Estimated by a model fitted to DFT

According to surrogate r²SCAN+rVV10, a palladium monogermanide (101) (Pnma)/trimolybdenum silicide (100) (Pm-3n) stack has a W_sep of 3.51 J/m^2.
At the surrogate r²SCAN+rVV10 level, an indium (101) (I4/mmm)/silicon ditelluride (0001) (P-3m1) stack shows a W_sep of 0.66 J/m^2.
At the surrogate r²SCAN+rVV10 level, Pnma ThS2(001) on R-3c Fe2O3(0001) shows a W_sep of 1.6 J/m^2.
At the surrogate r²SCAN+rVV10 level, a cobalt distannide (100) (I4/mcm)/germanium (110) (Fd-3m) stack (remark: this method failed a lab check: work of separation) shows a W_sep of 1.41 J/m^2.
At the surrogate r²SCAN+rVV10 level, a platinum (111) (Fm-3m)/zirconium (10-11) (P6₃/mmc) stack shows a W_sep of 5.69 J/m^2.
At the surrogate r²SCAN+rVV10 level, an actinium (111) (Fm-3m)/PdHg (111) (P4/mmm) stack shows a W_sep of 2.88 J/m^2.
According to surrogate r²SCAN+rVV10, a Mo₃Te₄ (10-11) (R-3)/zirconium monogermanide (010) (Pnma) stack has a W_sep of 1.35 J/m^2.
At the surrogate r²SCAN+rVV10 level, a magnesium antimonate (101) (P4₂/mnm)/disilicon dinitride oxide (110) (Cmc2₁) stack shows a W_sep of 2.21 J/m^2.